# Surrogate-model predictions for possibly hypothetical materials

Task: estimate the ML-r²SCAN result for Ca2CrTa3Ge4 (space group P-4m2).
Answer: plasma frequency 2.64 eV

Task: estimate the ML-r²SCAN result for V12FeAsPt5 (space group Pmmm).
Answer: plasma frequency 2.13 eV

Task: estimate the ML-r²SCAN result for TiPdAuIn (space group F-43m).
Answer: plasma frequency 4.12 eV

Q: What does ML-r²SCAN give for UFeB4 (space group Pbam)?
A: The plasma frequency is 1.92 eV.

Q: What does ML-r2SCAN, from the Fermi surface give for ScMoGe (space group Pnma)?
A: The mean plasma frequency is 2.96 eV.

Task: estimate the ML-r²SCAN result for Pd6AuGa (space group P4/mmm).
Answer: plasma frequency 5.20 eV

Task: estimate the ML-r²SCAN result for Zr15Te9Ir7Pd (space group P21/m).
Answer: plasma frequency 1.94 eV

Q: What does ML-r²SCAN give for Ba2Mg3Zn6 (space group Cmmm)?
A: The plasma frequency is 3.86 eV.

Task: estimate the ML-r²SCAN result for LaAu2ZnGa2 (space group P-3m1).
Answer: plasma frequency 5.22 eV

Task: estimate the ML-r²SCAN result for FeCo2GeC (space group P4/mmm).
Answer: plasma frequency 2.28 eV

Q: What does ML-r²SCAN give for La2ScPd2 (space group P4/mbm)?
A: The plasma frequency is 2.65 eV.

Task: estimate the ML-r2SCAN+rVV10 result for La7SbSe5 (space group Cmcm).
Answer: plasma frequency 2.24 eV